Estimated by a model fitted to DFT

crystal, symmetry, case, method, result
wurtzite GaN, P63mc, Ca on Ga's site next to interstitial N, surrogate HSE06, fixed-charge binding energy (q = +1) 1.38 eV
HfZrO4, Pc, "cadmium atom occupying a hafnium site next to a La_Zr substitution, an ordered alloy", ML-estimated HSE06, binding energy (attraction positive) for Cd_Hf(0) + La_Zr(-1) → Cd_Hf–La_Zr(-1) 0.69 eV
zinc-blende CdTe, F-43m, Cl_Te-Sn_Cd pair, ML-HSE06, binding energy (positive if they attract) (Fermi level at the conduction band's bottom) 0.67 eV
2H-WSe2, P63/mmc, Mn-on-W substitution and F substituting for Se on neighbouring sites, surrogate HSE06, neutral binding energy 0.83 eV
bixbyite In2O3, -, complex of Ge replacing an In atom and a Ge_In substitution, ML-HSE06, binding energy at E_F = the conduction band's bottom -0.3 eV
zinc-blende GaAs, F-43m, one C atom in an interstitial position and W on the Ga sublattice on neighbouring sites, ML-predicted HSE06, defect-pair binding energy for W_Ga(0) + C_i(0) → W_Ga–C_i(0) 1.25 eV
zinc-blende ZnS, -, "vacant S site paired with an extra, interstitial Cu atom", ML-estimated HSE06, binding energy of the complex formed via v_S(0) + Cu_i(0) → v_S–Cu_i(0) 1.71 eV
silicon, -, Co_i-F_i pair, surrogate HSE06, binding energy (positive if they attract) (between neutral defects) 1.57 eV
bulk 2H-MoS2, -, magnesium atom occupying a molybdenum site beside lithium substituting for molybdenum, ML-predicted HSE06, neutral binding energy 1.61 eV
alpha-SnO, P4/nmm, S_O-Y_Sn complex, ML-estimated HSE06, binding energy in the neutral charge state -0.05 eV
α-quartz SiO2, -, "extra, interstitial Be atom beside a C atom occupying an O site", ML-estimated HSE06, stabilization energy of the pair in C_O(-1) + Be_i(0) → C_O–Be_i(-1) 2.58 eV
wurtzite aluminum nitride, "P63mc, No. 186", vanadium at an interstitial site next to Ag substituting for Al, surrogate HSE06, binding energy (positive if they attract) (Fermi level at the conduction band's bottom) 0.53 eV
monoclinic HfO2, -, nearest-neighbour configuration of S on the O sublattice and the Ni interstitial, ML-estimated HSE06, "energy lowering upon pairing, S_O(0) + Ni_i(+2) → S_O–Ni_i(+2) 0.68 eV"
cubic BAs, F-43m, Si substituting for B adjacent to Ge occupying one B site, surrogate HSE06, Fermi-level-dependent binding energy at the conduction band's bottom -0.35 eV
rhombohedral LaAlO3, R-3c, first-neighbour pair formed by Fe occupying one Al site and Cl at a site normally held by O, ML-HSE06, Fermi-level-dependent binding energy at the valence band's top -0.18 eV
germanium, -, "complex of interstitial iron and an extra, interstitial hydrogen atom", estimated HSE06, binding energy for E_F pinned at the valence band's top 0.31 eV
rutile GeO2, P42/mnm, C on O's site next to F on O's site, surrogate HSE06, binding energy (attraction positive) for C_O(+4) + F_O(+1) → C_O–F_O(+5) -0.91 eV
zinc-blende AlAs, -, Be on Al's site next to In on Al's site, surrogate HSE06, binding energy (positive if they attract) (between neutral defects) 0.05 eV
3C-SiC, F-43m, Pt_Si-H_i pair, ML-estimated HSE06, E_B (neutral) 2.77 eV
hexagonal La2O3, -, complex of substitutional aluminum on the lanthanum sublattice and a copper atom at an interstitial site, ML-predicted HSE06, charge-neutral pair binding energy 0.83 eV
CuAu-I ordered InGaAs2, P-4m2, "Te-on-As substitution directly beside a single K interstitial, an ordered alloy", ML-predicted HSE06, binding energy (positive if they attract) (Te_As(+1) + K_i(+1) → Te_As–K_i(+2)) -0.31 eV
cubic Sc2O3, Ia-3, sodium atom at an interstitial site beside a vacancy on the scandium site, surrogate HSE06, complex binding energy with E_F at the conduction band's bottom 2.11 eV
Si2N2O, Cmc21, vacancy on the Si sublattice and the Li_i defect side by side, ML-HSE06, binding energy of the -2 complex 4.6 eV
"SiGe, ordered as zinc blende (the real alloy is random)", -, 1NN complex of Ga substituting for Si with a single C interstitial, ML-HSE06, binding energy of the complex formed via Ga_Si(-1) + C_i(+1) + h⁺ → Ga_Si–C_i(+1) 0.63 eV
"hafnon, HfSiO4", -, nearest-neighbor pair of a Zn_Hf substitution and Y in place of one Si atom, ML-estimated HSE06, Fermi-level-dependent binding energy at the valence band's top 1.05 eV
"crystalline InGaZnO4, with Ga and Zn ordered in rows", -, V_Zn vacancy beside Re on the In site, estimated HSE06, binding energy (positive if they attract) (Fermi level at the valence band's top) -0.78 eV
sapphire (Al2O3), -, S on O's site next to Sn on Al's site, ML-predicted HSE06, binding energy of the pair in charge state +1 0.41 eV
monoclinic ZrO2, -, tin in place of one zirconium atom beside a selenium atom occupying an oxygen site, ML-estimated HSE06, binding energy (positive if they attract) (Fermi level at the host's own trapped hole's level) 0.27 eV
wurtzite ZnO, -, Cu-on-Zn substitution adjacent to one Cu atom in place of a host Zn atom, surrogate HSE06, energy gain upon Cu_Zn(0) + Cu_Zn(+1) → Cu_Zn–Cu_Zn(+1) 0.22 eV
Cu2O, Pn-3m, Ta replacing a Cu atom paired with Zn substituting for Cu, ML-HSE06, reaction energy gain for Ta_Cu(+1) + Zn_Cu(0) → Ta_Cu–Zn_Cu(+1) 0.7 eV
β-Si3N4, -, Mg replacing a Si atom next to Zr at a Si site, ML-HSE06, energy gain upon Mg_Si(-1) + Zr_Si(0) → Mg_Si–Zr_Si(-1) 0.17 eV
bulk 2H-WS2, -, nearest-neighbour configuration of the Cl-on-S substitution and Ca substituting for W, ML-estimated HSE06, neutral binding energy 2.25 eV